Machine-learning estimates for possibly hypothetical materials (not simulated directly).

## Na2B2S5 in Pnma
ML-r²SCAN and r²SCAN+rVV10 results
low-frequency dielectric constant: 6.0

## Be7Pd4Br22 in R-3m
ML-r²SCANh results
low-frequency dielectric constant: 4.6

## BiMg2ZrO6 in R3
ML-r2SCAN meta-GGA results
low-frequency dielectric constant: 21

## Li2MnSiS4 in Pmn21
ML-r²SCAN+U and HSE06 results
low-frequency dielectric constant: 7

## K2CuP2O7 in Pnma
ML-r²SCANh results
low-frequency dielectric constant: 5.6

## LiTlIn2Se4 in R-3m
ML-r²SCAN and r²SCAN+rVV10 results
low-frequency dielectric constant: 34

## C11H12N4O in P21
ML-r²SCAN and r²SCAN+rVV10 results
low-frequency dielectric constant: 3.8

## Cs2SiF6 in P-3m1
ML-r2SCAN meta-GGA results
low-frequency dielectric constant: 5.8

## K2HfTe3O12 in R-3m
ML-r²SCAN and HSE06 results
low-frequency dielectric constant: 15

## Ti4Sn12Mo3O38 in P-1
ML-r2SCAN meta-GGA results
low-frequency dielectric constant: 21

## ReC4O4Cl in P63
ML-r2SCAN meta-GGA results
low-frequency dielectric constant: 4.3

## PbZr2O6 in C2/m
ML-r2SCAN meta-GGA results
low-frequency dielectric constant: 23

## Ba2HfZrN4 in P-43m
ML-r2SCAN meta-GGA results
low-frequency dielectric constant: 24

## RuP3O9 in P-1
ML-r²SCAN and HSE06 results
low-frequency dielectric constant: 4.7

## C25H34O3 in P1
ML-r²SCAN+U+rVV10, with HSE06's ε∞ results
low-frequency dielectric constant: 3.6

## SrGa2WO7 in Pmmn
ML-r2SCAN meta-GGA results
low-frequency dielectric constant: 20